Please note that all values here are machine-learned estimates of the indicated method's results, not actual calculations or measurements. Some random noise has been added.

For the pair binding energy (energy of the isolated neutral defects minus that of the neutral pair) of the Cu_i defect adjacent to a single Pt atom replacing Sr in tetragonal SrTiO3, ML-predicted HSE06 yields 2.8 eV.
We consider the nearest-neighbour pair of Y substituting for Ca and an extra Pd atom between lattice sites in CaF2 (Fm-3m), for which the ML-predicted HSE06 complex binding energy (sum of the two neutral formation energies minus that of the neutral pair) is 1.0 eV.
Here the pair dissociation energy (energy needed to split the neutral pair into isolated neutral defects) for an interstitial W atom with one H atom in place of a host O atom as its nearest neighbour in polar orthorhombic HfO2 is given by ML-predicted HSE06 as about 2.8 eV.
ML-predicted HSE06 | an extra Zn atom between lattice sites and As substituting for O side by side in rutile GeO2 | pair binding energy (neutral charge states, negative if unbound) | 1.8 eV
When interstitial Al in the first coordination shell of the Nb interstitial in ZnSe is treated with ML-predicted HSE06, the neutral-pair binding energy is about 1.2 eV.
Applied to the H_O substitutional defect paired with Sb occupying one O site at nearest-neighbour distance in HfZrO4, ML-predicted HSE06 gives the binding energy (separated minus paired, all defects neutral) as 0.5 eV.
